BaHf0.75Ti0.25O3/SrSnO3 on Sr0.5Pb0.5SnO3(001) | an ML model of a dielectric-dependent hybrid with spin–orbit coupling (remark: this method failed a lab check) | valence band discontinuity ΔE$_{v}$ (positive if higher in BaHf$_{0.75}$Ti$_{0.25}$O$_{3}$) 0.37 eV
β-Al$_{1.5}$In$_{0.5}$O$_{3}$/β-Al$_{0.5}$In$_{0.5}$GaO$_{3}$ heterojunction, ($\bar{2}$01) orientation, at the in-plane lattice constant of β-Al$_{0.75}$In$_{0.5}$Ga$_{0.75}$O$_{3}$ | an ML model of a dielectric-dependent hybrid with spin–orbit coupling (remark: this method failed a lab check) | valence band discontinuity ΔE$_{v}$ (positive if higher in β-Al$_{1.5}$In$_{0.5}$O$_{3}$) -0.46 eV
K$_{0.5}$Na$_{0.5}$Ta$_{0.75}$Nb$_{0.25}$O$_{3}$/KNbO$_{3}$ heterojunction, (001) orientation, at the in-plane lattice constant of SrSnO$_{3}$ | an ML model of a dielectric-dependent hybrid with spin–orbit coupling (remark: this method failed a lab check) | valence band discontinuity ΔE$_{v}$ (positive if higher in K$_{0.5}$Na$_{0.5}$Ta$_{0.75}$Nb$_{0.25}$O$_{3}$) -0.14 eV
PbZr$_{0.75}$Ti$_{0.25}$O$_{3}$/Ca$_{0.5}$Pb$_{0.5}$Sn$_{0.5}$Ti$_{0.5}$O$_{3}$ heterojunction, (001) orientation, at the in-plane lattice constant of LaInO$_{3}$ | an ML model of a dielectric-dependent hybrid with spin–orbit coupling (remark: this method failed a lab check) | valence band discontinuity ΔE$_{v}$ (positive if higher in PbZr$_{0.75}$Ti$_{0.25}$O$_{3}$) -0.05 eV
KTa0.25Sb0.75O3/La0.5Y0.5Al0.25Lu0.75O3 on SrTiO3(001) | an ML model of a dielectric-dependent hybrid with spin–orbit coupling (remark: this method failed a lab check) | valence band discontinuity ΔE$_{v}$ (positive if higher in KTa$_{0.25}$Sb$_{0.75}$O$_{3}$) -1.27 eV
Sr$_{0.5}$Ca$_{0.5}$ZrO$_{3}$/SrHfO$_{3}$ heterojunction, (001) orientation, at the in-plane lattice constant of NdGaO$_{3}$ | an ML model of a dielectric-dependent hybrid with spin–orbit coupling (remark: this method failed a lab check) | valence band discontinuity ΔE$_{v}$ (positive if higher in Sr$_{0.5}$Ca$_{0.5}$ZrO$_{3}$) 0.00 eV
Ca$_{0.5}$Pb$_{0.5}$SnO$_{3}$/LaYO$_{3}$ heterojunction, (001) orientation, at the in-plane lattice constant of LaScO$_{3}$ | an ML model of a dielectric-dependent hybrid with spin–orbit coupling (remark: this method failed a lab check) | valence band discontinuity ΔE$_{v}$ (positive if higher in Ca$_{0.5}$Pb$_{0.5}$SnO$_{3}$) 0.63 eV
LaSc$_{0.75}$In$_{0.25}$O$_{3}$/BiGa$_{0.25}$Sc$_{0.75}$O$_{3}$ heterojunction, (001) orientation, at the in-plane lattice constant of NdScO$_{3}$ | an ML model of a dielectric-dependent hybrid with spin–orbit coupling (remark: this method failed a lab check) | valence band discontinuity ΔE$_{v}$ (positive if higher in LaSc$_{0.75}$In$_{0.25}$O$_{3}$) -0.95 eV
Ba0.5Ca0.5Zr0.5Hf0.5O3/SrHfO3 on Ba0.5Sr0.5ZrO3(001) | an ML model of a dielectric-dependent hybrid with spin–orbit coupling (remark: this method failed a lab check) | valence band discontinuity ΔE$_{v}$ (positive if higher in Ba$_{0.5}$Ca$_{0.5}$Zr$_{0.5}$Hf$_{0.5}$O$_{3}$) 0.05 eV
Ca$_{0.5}$Pb$_{0.5}$GeO$_{3}$/Ba$_{0.5}$Sr$_{0.5}$TiO$_{3}$ heterojunction, (001) orientation, at the in-plane lattice constant of SrTiO$_{3}$ | an ML model of a dielectric-dependent hybrid with spin–orbit coupling (remark: this method failed a lab check) | valence band discontinuity ΔE$_{v}$ (positive if higher in Ca$_{0.5}$Pb$_{0.5}$GeO$_{3}$) 0.63 eV
LaLuO$_{3}$/CaHf$_{0.75}$Sn$_{0.25}$O$_{3}$ heterojunction, (001) orientation, at the in-plane lattice constant of KTa$_{0.75}$Nb$_{0.25}$O$_{3}$ | an ML model of a dielectric-dependent hybrid with spin–orbit coupling (remark: this method failed a lab check) | valence band discontinuity ΔE$_{v}$ (positive if higher in LaLuO$_{3}$) 1.01 eV
β-Al0.75Ga1.25O3/β-Al0.5In0.5GaO3 on β-Ga2O3(−201) | an ML model of a dielectric-dependent hybrid with spin–orbit coupling (remark: this method failed a lab check) | valence band discontinuity ΔE$_{v}$ (positive if higher in β-Al$_{0.75}$Ga$_{1.25}$O$_{3}$) -0.51 eV
β-Ga$_{2}$O$_{3}$/β-Al$_{1.25}$Ga$_{0.75}$O$_{3}$ heterojunction, (010) orientation, at the in-plane lattice constant of β-Ga$_{2}$O$_{3}$ | an ML model of a dielectric-dependent hybrid with spin–orbit coupling (remark: this method failed a lab check) | valence band discontinuity ΔE$_{v}$ (positive if higher in β-Ga$_{2}$O$_{3}$) 0.06 eV
LaAl$_{0.25}$Y$_{0.75}$O$_{3}$/Ba$_{0.5}$Pb$_{0.5}$Sn$_{0.25}$Ti$_{0.75}$O$_{3}$ heterojunction, (001) orientation, at the in-plane lattice constant of PrScO$_{3}$ | an ML model of a dielectric-dependent hybrid with spin–orbit coupling (remark: this method failed a lab check) | valence band discontinuity ΔE$_{v}$ (positive if higher in LaAl$_{0.25}$Y$_{0.75}$O$_{3}$) -0.53 eV
β-Al$_{1.25}$In$_{0.5}$Ga$_{0.25}$O$_{3}$/β-Al$_{1.25}$In$_{0.25}$Ga$_{0.5}$O$_{3}$ heterojunction, (010) orientation, at the in-plane lattice constant of β-Al$_{1.5}$In$_{0.5}$O$_{3}$ | an ML model of a dielectric-dependent hybrid with spin–orbit coupling (remark: this method failed a lab check) | valence band discontinuity ΔE$_{v}$ (positive if higher in β-Al$_{1.25}$In$_{0.5}$Ga$_{0.25}$O$_{3}$) 0.00 eV
PbZr$_{0.75}$Ti$_{0.25}$O$_{3}$/LaSc$_{0.5}$In$_{0.5}$O$_{3}$ heterojunction, (001) orientation, at the in-plane lattice constant of Ba$_{0.5}$Pb$_{0.5}$SnO$_{3}$ | an ML model of a dielectric-dependent hybrid with spin–orbit coupling (remark: this method failed a lab check) | valence band discontinuity ΔE$_{v}$ (positive if higher in PbZr$_{0.75}$Ti$_{0.25}$O$_{3}$) 0.84 eV